Estimated by a model fitted to DFT

Compound & Functional & Remark & Result \\
\hline
TiW(110) [bcc (110)]/Sb₂S₃(100) interface & estimated r²SCAN+rVV10 & this method failed a lab check: work of separation & work per unit area to separate the interface into two free surfaces 3.06 J/m² \\
body-centered cubic W(110)/ZrB₁₂(100) interface & estimated r²SCAN+rVV10 & - & work per unit area to separate the interface into two free surfaces 5.08 J/m² \\
Zr₂Ni(211)/MgI₂(0001) interface & estimated r²SCAN+rVV10 & this method failed a lab check: work of separation & work per unit area to separate the interface into two free surfaces 0.43 J/m² \\
LaH₂(111)/ScB₂(112̄0) interface & estimated r²SCAN+rVV10 & - & work per unit area to separate the interface into two free surfaces 2.01 J/m² \\
Fe₃Al(100)/Sc₅Ge₃(0001) interface & estimated r²SCAN+rVV10 & - & work per unit area to separate the interface into two free surfaces 3.03 J/m² \\
PaIr₃(100)/rhombohedral MoS₂(0001) interface & estimated r²SCAN+rVV10 & this method failed a lab check: work of separation & work per unit area to separate the interface into two free surfaces 1.62 J/m² \\
body-centered cubic W(111)/SrTiO₃(110) interface & estimated r²SCAN+rVV10 & this method failed a lab check: work of separation & work per unit area to separate the interface into two free surfaces 2.08 J/m² \\
Pnnm CaCl2(010) on F-43m CdSe(100) & estimated r²SCAN+rVV10 & - & work per unit area to separate the interface into two free surfaces 0.58 J/m² \\
Ta₃S₂(010)/Pt(100) interface & estimated r²SCAN+rVV10 & - & work per unit area to separate the interface into two free surfaces 1.76 J/m² \\
LuIr₂(111)/ScAs(100) interface & estimated r²SCAN+rVV10 & - & work per unit area to separate the interface into two free surfaces 2.58 J/m² \\
rhombohedral perovskite-type LaAlO₃(112̄0) covered by Au(001) & estimated r²SCAN+rVV10 & this method failed a lab check: a work of adhesion's change between two substrates & reversible work per unit area to separate the interface into two free surfaces 0.88 J/m² \\
ZrGeO₄(112)/RbDyO₂(0001) interface & estimated r²SCAN+rVV10 & - & work per unit area to separate the interface into two free surfaces 0.57 J/m² \\
P63/mmc TiSe(10-10) on P4/nmm LaOF(100) & estimated r²SCAN+rVV10 & this method failed a lab check: work of separation & work per unit area to separate the interface into two free surfaces 0.36 J/m² \\
NdCd(100)/Ni₂In₃(101̄0) interface & estimated r²SCAN+rVV10 & - & work per unit area to separate the interface into two free surfaces 2.84 J/m² \\
hexagonal CdSe(0001)B/LaBO₃(100) interface & estimated r²SCAN+rVV10 & - & work per unit area to separate the interface into two free surfaces 0.67 J/m² \\
Fm-3m Cs2SnCl6(111) on P21/m V2O5(001) & estimated r²SCAN+rVV10 & - & work per unit area to separate the interface into two free surfaces 0.22 J/m² \\
cubic La₂O₃(110)/AlP(110) interface & estimated r²SCAN+rVV10 & - & work per unit area to separate the interface into two free surfaces 1.97 J/m² \\
RuAl(110) on SnO(001) (litharge structure) & estimated r²SCAN+rVV10 & this method failed a lab check: a work of adhesion's change between two substrates & reversible work per unit area to separate the interface into two free surfaces 1.58 J/m² \\
Fdd2 Ba3P4(010) on P4/nmm BiOCl(001) & estimated r²SCAN+rVV10 & - & work per unit area to separate the interface into two free surfaces 0.49 J/m² \\
R-3m RbSmS2(11-20) on R-3m BaTiF6(01-12) & estimated r²SCAN+rVV10 & - & work per unit area to separate the interface into two free surfaces 0.61 J/m² \\
Zr-terminated orthorhombic perovskite-type SrZrO₃(010) covered by Rh(001) & estimated r²SCAN+rVV10 & this method failed a lab check: a work of adhesion's change between two substrates & reversible work per unit area to separate the interface into two free surfaces 1.71 J/m² \\
ScAuSn(100)/CdZnTe₂(100) [zincblende (110)] interface & estimated r²SCAN+rVV10 & - & work per unit area to separate the interface into two free surfaces 0.9 J/m² \\
Fd-3m TiW(111) [bcc (111)] on P63/mmc Co(10-10) & estimated r²SCAN+rVV10 & - & work per unit area to separate the interface into two free surfaces 4.81 J/m² \\
Ta₂B(101)/Hf₂Si(001) interface & estimated r²SCAN+rVV10 & - & work per unit area to separate the interface into two free surfaces 4.26 J/m² \\
Fm-3m HfO2(111) on R-3m Bi2Te2Se(0001) & estimated r²SCAN+rVV10 & - & work per unit area to separate the interface into two free surfaces 0.35 J/m² \\
TbZn(100)/t-HfO₂(100) interface & estimated r²SCAN+rVV10 & this method failed a lab check: work of separation & work per unit area to separate the interface into two free surfaces 2.25 J/m² \\
PdHg(110)/Ag(100) interface & estimated r²SCAN+rVV10 & - & work per unit area to separate the interface into two free surfaces 2.05 J/m² \\
P63/m Nb3Se4(10-10) on Pm-3m Ti3AlC(110) & estimated r²SCAN+rVV10 & - & work per unit area to separate the interface into two free surfaces 2.65 J/m² \\
Gd₃NbO₇(100)/CuAlS₂(110) interface & estimated r²SCAN+rVV10 & - & work per unit area to separate the interface into two free surfaces 1.76 J/m² \\
Fm-3m TaN(100) on Fm-3m LaSb(100) & estimated r²SCAN+rVV10 & - & work per unit area to separate the interface into two free surfaces 1.31 J/m² \\
MnPt(101)/TaSi₂(0001) interface & estimated r²SCAN+rVV10 & - & work per unit area to separate the interface into two free surfaces 3.93 J/m² \\
P3121 Te(10-10) on P63mc InN(10-10) & estimated r²SCAN+rVV10 & - & work per unit area to separate the interface into two free surfaces 0.95 J/m² \\